A fitted model's guesses for known or invented materials

orthorhombic AlGaN2(010) [wurtzite (10-10)]/tetragonal CuGaS2(101) by ML-r2SCAN+rVV10 with HSE06 band edges => band offset VBM(AlGaN2) − VBM(CuGaS2) -1.32 eV
rhombohedral Sr3V2O8(0001)/hexagonal ZnO(11-20) by ML-r2SCAN+rVV10 with HSE06 band edges => band offset VBM(Sr3V2O8) − VBM(ZnO) -0.77 eV
Fm-3m Xe(111) on I41/a SrB2O4(110) by ML-r2SCAN+rVV10 with HSE06 band edges => band offset VBM(Xe) − VBM(SrB2O4) -0.83 eV
orthorhombic CaPtO3(010)/orthorhombic Cu2CdGeS4(010) by ML-r2SCAN+rVV10 with HSE06 band edges => band offset VBM(CaPtO3) − VBM(Cu2CdGeS4) 0.23 eV
cubic RbCl(100)/orthorhombic SrCaGe(100) by ML-r2SCAN+rVV10 with HSE06 band edges => band offset VBM(RbCl) − VBM(SrCaGe) -5.45 eV
tetragonal ZnAl2Se4(100)/cubic Cu2O(111) by ML-r2SCAN+rVV10 with HSE06 band edges => band offset VBM(ZnAl2Se4) − VBM(Cu2O) -1.34 eV
R-3m RbSmO2(0001) on Pnma GdAlO3(001) by ML-r2SCAN+rVV10 with HSE06 band edges (remark: 4f levels left out) => band offset VBM(RbSmO2) − VBM(GdAlO3) 4.70 eV
Pm-3m CsCl(110) on Pmc21 AlInN2(010) [wurtzite (10-10)] by ML-r2SCAN+rVV10 with HSE06 band edges => band offset VBM(CsCl) − VBM(AlInN2) -2.27 eV
cubic La2Hf2O7(110)/monoclinic As2Te3(100) by ML-r2SCAN+rVV10 with HSE06 band edges => band offset VBM(La2Hf2O7) − VBM(As2Te3) -1.87 eV
cubic RbCl(100)/tetragonal Ba2ZrO4(001) by ML-r2SCAN+rVV10 with HSE06 band edges => band offset VBM(RbCl) − VBM(Ba2ZrO4) -2.05 eV
tetragonal PdS(110)/hexagonal BaAl2O4(0001) by ML-r2SCAN+rVV10 with HSE06 band edges => band offset VBM(PdS) − VBM(BaAl2O4) 1.25 eV
trigonal MgAl2C2(0001)/tetragonal ZrO2(100) by ML-r2SCAN+rVV10 with HSE06 band edges => band offset VBM(MgAl2C2) − VBM(ZrO2) 3.66 eV
trigonal Ge2Sb2Te5(0001)/trigonal Te(10-10) by ML-r2SCAN+rVV10 with HSE06 band edges => band offset VBM(Ge2Sb2Te5) − VBM(Te) -0.03 eV
Fm-3m AgBr(111) on I4/mmm Pr2O2Te(103) by ML-r2SCAN+rVV10 with HSE06 band edges (remark: 4f levels left out) => band offset VBM(AgBr) − VBM(Pr2O2Te) -1.17 eV
cubic ScN(100)/orthorhombic Bi2SiO5(100) by ML-r2SCAN+rVV10 with HSE06 band edges => band offset VBM(ScN) − VBM(Bi2SiO5) 2.04 eV
orthorhombic Ba2ZnSb2(110)/tetragonal ZnCN2(110) by ML-r2SCAN+rVV10 with HSE06 band edges => band offset VBM(Ba2ZnSb2) − VBM(ZnCN2) 3.15 eV
cubic ThO2(111)/cubic InAs(111)A by ML-r2SCAN+rVV10 with HSE06 band edges => band offset VBM(ThO2) − VBM(InAs) -3.33 eV
tetragonal Ba2OTe(001)/trigonal Te(10-10) by ML-r2SCAN+rVV10 with HSE06 band edges => band offset VBM(Ba2OTe) − VBM(Te) -0.58 eV
tetragonal Ga2AsP(100) [zincblende (110)]/tetragonal SnO2(100), fit 3 by ML-r2SCAN+rVV10 with HSE06 band edges => band offset VBM(Ga2AsP) − VBM(SnO2) 3.02 eV
cubic GeTe(100)/trigonal SrSb2O6(11-20) by ML-r2SCAN+rVV10 with HSE06 band edges => band offset VBM(GeTe) − VBM(SrSb2O6) 4.18 eV
tetragonal HgCdTe2(100) [zincblende (110)]/cubic CaSe(100) by ML-r2SCAN+rVV10 with HSE06 band edges => band offset VBM(HgCdTe2) − VBM(CaSe) 0.69 eV
orthorhombic SrHfO3(010)/cubic In2O3(100) by ML-r2SCAN+rVV10 with HSE06 band edges => band offset VBM(SrHfO3) − VBM(In2O3) 0.20 eV
P21/c CaTiSiO5(100) on I-42d CuInS2(110) by ML-r2SCAN+rVV10 with HSE06 band edges => band offset VBM(CaTiSiO5) − VBM(CuInS2) -3.28 eV
hexagonal TlInS2(0001)/orthorhombic CrSBr(001), fit 2 by ML-r2SCAN+rVV10 with HSE06 band edges => band offset VBM(TlInS2) − VBM(CrSBr) 1.57 eV
trigonal SnS2(0001)/orthorhombic Cu2MgSiS4(010) by ML-r2SCAN+rVV10 with HSE06 band edges => band offset VBM(SnS2) − VBM(Cu2MgSiS4) -1.26 eV
Fm-3m RbF(100) on F-43m CdS(110) by ML-r2SCAN+rVV10 with HSE06 band edges => band offset VBM(RbF) − VBM(CdS) -2.85 eV
Fm-3m HfO2(110) on P63mc PbI2(0001) [4H polytype] by ML-r2SCAN+rVV10 with HSE06 band edges => band offset VBM(HfO2) − VBM(PbI2) 0.17 eV
tetragonal CaZnF4(112)/rhombohedral CaCN2(01-12) by ML-r2SCAN+rVV10 with HSE06 band edges => band offset VBM(CaZnF4) − VBM(CaCN2) -3.88 eV
orthorhombic SrZrO3(001)/orthorhombic La3TaO7(001) by ML-r2SCAN+rVV10 with HSE06 band edges => band offset VBM(SrZrO3) − VBM(La3TaO7) -0.65 eV
orthorhombic Ca3VN3(100)/rhombohedral NaScO2(10-14) by ML-r2SCAN+rVV10 with HSE06 band edges => band offset VBM(Ca3VN3) − VBM(NaScO2) 2.89 eV
P-3m1 MgBe2N2(0001) on Fm-3m CaSe(100) by ML-r2SCAN+rVV10 with HSE06 band edges => band offset VBM(MgBe2N2) − VBM(CaSe) -0.20 eV
cubic C(100)/cubic CoSb3(110) by ML-r2SCAN+rVV10 with HSE06 band edges => band offset VBM(C) − VBM(CoSb3) -0.99 eV